Neural-network predictions for materials that may not exist (not simulated directly)

[ML-DFT (r2SCAN)] crystalline IrNi electrode on amorphous HfO2, with 7 interfacial O atoms per nm² (remark: a learned potential made the glass): work of separation W_sep without relaxation = 1.83 J/m²
[ML-DFT (r2SCAN)] (1 1 0) Sr2Zn6Ag17C12 surface (space group Cmcm, orthorhombic): E_vac − EF = 3.86 eV
[ML-DFT (r2SCAN)] K2NpHfO6 (space group Fm-3m, cubic): effective mass of electrons = 4.1 m_e
[ML-r2SCAN with HSE06 band edges] HgZnS2 (space group P-4m2, tetragonal), substitutional nickel on the zinc site (remark: further charges may be stable): donor level (+/0) above Ev = 0.31 eV
[ML-DFT (r2SCAN)] A15 wolfram, isolated Mn solute atom: impurity solution energy relative to its pure element = 0.48 eV
[ML-HSE06 + spin-orbit coupling] In0.5Al0.5As0.75Sb0.25/Al0.8125Ga0.1875As0.1875Sb0.8125 heterostructure, coherently strained to (001)-oriented GaSb (remark: this method failed a lab check): band offset VBM(In0.5Al0.5As0.75Sb0.25) − VBM(Al0.8125Ga0.1875As0.1875Sb0.8125) = -0.16 eV
[ML-DFT (r2SCAN)] Ba2CrTaS6 (space group P21/c): effective mass of electrons = 0.46 m_e
[ML-DFT (r2SCAN)] Ca3Mo2N6 (space group Imm2): εs = 16.8